Surrogate-model predictions

Crystal  Functional  Remark  Work of separation W_sep [J m-2]
film of cubic GaN(110) on monoclinic Te2O5(100)  ML-r2SCAN+rVV10  -  1.75
P4/mmm FePt(001) on Cmcm Pd3Te2(021)  ML-r2SCAN+rVV10  -  3.43
film of zinc-blende BeTe(110) on cubic MgAl2O4(110)  ML-r2SCAN+rVV10  -  1.46
film of WC-type MoP(0001) on α-AlAsO4(0001)  ML-r2SCAN+rVV10  this method failed a lab check: work of separation  2.69
P63mc MoN(10-10) on Pm-3m Cu3Au(100)  ML-r2SCAN+rVV10  -  3.07
film of rhombohedral LiPb(10-11) on tetragonal AgYTe2(100)  ML-r2SCAN+rVV10  this method failed a lab check: work of separation  0.56
film of β-W(111) on cubic Nb3Pt(111)  ML-r2SCAN+rVV10  -  6.39
film of cubic CdSe(100) on proustite Ag3AsS3(11-20)  ML-r2SCAN+rVV10  -  0.73
film of orthorhombic ZrPtGe(100) on hexagonal MgB2(0001)  ML-r2SCAN+rVV10  -  4.74
film of orthorhombic Zr3AlN(021) on cubic Ti2C(100)  ML-r2SCAN+rVV10  -  3.45
film of tetragonal WSi2(110) on orthorhombic CoB(001)  ML-r2SCAN+rVV10  -  4.13
film of MAX-phase V2GaC(10-10) on orthorhombic BaCeO3(001)  ML-r2SCAN+rVV10  this method failed a lab check: work of separation  1.42
film of cubic ZrMo2(110) on cubic SnTe(100)  ML-r2SCAN+rVV10  this method failed a lab check: work of separation  3.18
film of α-Th(111) on tetragonal Mo5Si3(101)  ML-r2SCAN+rVV10  -  3.37
film of α-Al(110) on orthorhombic OsP2(001)  ML-r2SCAN+rVV10  this method failed a lab check: work of separation  2.64
rock salt-structured TiC(110) covered by Ca(001)  ML-r2SCAN+rVV10  this method has passed no lab check, and failed one on pairs that react  2.75
P-31m Ta2N(0001) on C2/m NbSb2(001)  ML-r2SCAN+rVV10  -  4.2
film of SiC(110) (F-43m) on trigonal Ag2BaS2(0001)  ML-r2SCAN+rVV10  -  1.23
film of hexagonal Be(0001) on cubic TbHg(111)  ML-r2SCAN+rVV10  -  2.42
film of trirutile ZnSb2O6(100) on cubic LaP(100)  ML-r2SCAN+rVV10  -  1.58
film of trigonal SiO2(10-11) on cubic CsAu(110)  ML-r2SCAN+rVV10  -  0.76
film of hexagonal Zr(0001) on trigonal CaMg2N2(10-11)  ML-r2SCAN+rVV10  this method failed a lab check: work of separation  1.51
film of β′-NbRu(101) on orthorhombic CaSO4(100)  ML-r2SCAN+rVV10  this method failed a lab check: work of separation  0.85
film of tetragonal TiAl3(101) on trigonal BaMg2Bi2(10-11)  ML-r2SCAN+rVV10  this method failed a lab check: work of separation  1.25